formula; space group; case; theory; remark; result
Ca2NiRuSi2; P-4m2; -; ML-DFT-r2SCAN; -; estimated bandgap energy 0.00 eV
a-Ti0.69Al0.31O1.845; -; -; ML-r2SCAN+rVV10; a learned potential made the glass; mass density ρ_m 3.73 g/cm^3
Ti4Os3; I4/mmm, #139; -; ML-DFT-r2SCAN; -; shear modulus G 125 GPa
Ti3Fe5Si2Ge8; Cmce, #64; -; ML-r2SCAN, quasi-harmonic to first order; -; direction-averaged linear expansion coefficient α_L(300 K) computed with the r2SCAN functional 11.6 10⁻⁶/K
IrNiPd5AlBi2; I4mm, #107; -; ML-DFT-r2SCAN; -; E_f -0.26 eV atom⁻¹
LaAlGe2O7; P21/c, #14; (010)-oriented surface; ML-r2SCAN+rVV10; -; IP 7.10 eV
a-Al0.68Pb0.17Sr0.15O1.34; -; -; ML-r2SCAN with HSE06's shift; "a learned potential made the glass; this method failed a lab check"; estimated Tauc gap 4.04 eV
Ba3Ca2Ga16Cu; R-3m; -; ML-DFT-PBEsol; -; estimated bandgap energy 0.00 eV
Cs3CuClF8; Aea2, #41; -; ML-DFT-r2SCAN; -; hole effective mass m_p* 24.1 m_0
Ba9Al3Zn2Cl9F22; P21/m, #11; -; ML-DFT-r2SCAN; -; shear modulus G 22.5 GPa
Y2CdSe4; Fd-3m, #227; -; ML-r2SCANh; -; E_f -1.84 eV atom⁻¹
LiTcSn4; Amm2, #38; (010)-oriented surface; ML-DFT-r2SCAN; -; vacuum work function 3.94 eV